| compound | theory | remark | work of interfacial separation [J m⁻²] |
|---|---|---|---|
| Ibam Ba2ZnSb2(110) grown on P-3m1 Ag2BaS2(0001) | ML-r2SCAN+rVV10 | this method failed a lab check | 1.01 |